Approximate values from a learned model:

| Crystal | Space group | Theory | Total (electronic + ionic) dielectric constant |
|---|---|---|---|
| NaY(CO3)2 | R-3 | ML-r2SCAN | 7.8 |
| scandium zirconium oxide (Sc2Zr5O13) | #146 | ML-r2SCAN | 32.2 |
| lithium iridium sulfide (LiIrS2) | #4 | ML-r2SCANh | 14.7 |
| MgZnSb4 | P21/c | ML-r2SCAN | 14.8 |
| MgBeS2 | Pbca | ML-r2SCAN | 7.7 |
| Cs4S3O3 | #85 | ML-r2SCAN and r2SCAN+rVV10 | 7.5 |
| Ca6TeSe3S2 | #12 | ML-r2SCAN and r2SCAN+rVV10 | 11.3 |
| sodium copper oxide (Na2Cu2O3) | #14 | ML-r2SCAN | 9.3 |
| C20H13BrO5 | #2 | ML-r2SCAN+rVV10 and HSE06 | 4.06 |
| MoFe3K2Cs4F17 | #14 | ML-r2SCAN+U and HSE06 | 7.8 |
| InLaPO | #166 | ML-r2SCANh | 17.7 |
| Ag3PS4 | Pmn21 | ML-r2SCANh | 8.9 |